Neural-network predictions for possibly hypothetical materials:

Calculations on Cs3SbO3 (space group P213) with ML-r2SCAN+rVV10 shifted to the HSE06 gap yield a long-wavelength refractive index of 1.84.

With ML-r2SCAN+rVV10 shifted to the HSE06 gap, we obtain for Cd2BeTe3 (space group P2) a long-wavelength refractive index of 2.69.